Machine-learning estimates, not calculations

| compound | space group | system | theory | remark | result |
|---|---|---|---|---|---|
| InGaZnO4 | P2/m | Ga substituting for Zn as a nearest neighbour of a single Fe interstitial, an ordered alloy | ML-HSE06 | shallow levels aren't counted | ε(+3/+2) above the valence band maximum 1.22 eV |
| HfZrO4 | Pc | nearest-neighbor pair of Be on the Zr site and As on the Hf site, an ordered alloy | ML-HSE06 | shallow levels aren't counted | transition level above valence band (+2/+1) 0.72 eV |
| cubic BAs | F-43m | O_As substitution paired with an extra, interstitial Cu atom | estimated HSE06 | shallow levels aren't counted | thermodynamic +1/0 level above the valence band 0.43 eV |
| 4H-SiC | P63mc | single C interstitial next to the K interstitial | surrogate HSE06 | shallow levels aren't counted | +3/+2 thermodynamic level (from VBM) 0.28 eV |
| diamond | - | nearest-neighbour configuration of the Be_i defect and an extra Li atom between lattice sites | estimated HSE06 | shallow levels aren't counted | ε(0/-1) − E_V 5.07 eV |
| diamond cubic Si | Fd-3m | Se-on-Si substitution and an interstitial Na atom side by side | surrogate HSE06 | shallow levels aren't counted | location of ε(+2/+1) above the valence band edge 0.21 eV |
| monoclinic HfO2 | - | P on Hf's site next to a vacancy of O | ML-estimated HSE06 | shallow levels aren't counted | ε(0/-1) referenced to the valence band edge 4.25 eV |
| wurtzite ZnO | P63mc | As-on-Zn substitution paired with interstitial F at nearest-neighbour distance | ML-predicted HSE06 | shallow levels aren't counted | transition level above valence band (+1/0) 1.89 eV |
| hexagonal La2O3 | P-3m1 | Te on O's site next to a vacancy of La | ML-predicted HSE06 | shallow levels aren't counted | +5/+3 level relative to the VBM 0.98 eV |
| wurtzite AlN | - | P_Al-V_N pair | estimated HSE06 | shallow levels aren't counted | position of the -1/-2 level above the VBM 4.77 eV |
| corundum (Al2O3) | - | Ta on the Al site beside I in place of one O atom | surrogate HSE06 | shallow levels aren't counted | +2/+1 level, VBM-referenced 5.1 eV |
| zircon-type HfSiO4 | - | W in place of one Si atom next to an Y_Hf substitution | ML-estimated HSE06 | shallow levels aren't counted | ε(-2/-3) − E_V 6.73 eV |
| zinc-blende ZnS | - | Mg substituting for Zn paired with an extra, interstitial Co atom | ML-predicted HSE06 | shallow levels aren't counted | location of ε(0/-1) above the valence band edge 3.2 eV |
| bixbyite Sc2O3 | - | Cl on O's site next to Y on Sc's site | estimated HSE06 | shallow levels aren't counted | ε(+1/0) − E_V 5.12 eV |
| rutile SnO2 | - | nearest-neighbour configuration of the Si_Sn substitutional defect and substitutional Ga on the Sn site | ML-predicted HSE06 | shallow levels aren't counted | transition level for +1/0 relative to the VBM 0.53 eV |
| monoclinic ZrO2 | - | interstitial F atom in the first coordination shell of P at a site normally held by Zr | surrogate HSE06 | shallow levels aren't counted | ε(-2/-4) referenced to the valence band edge 5.11 eV |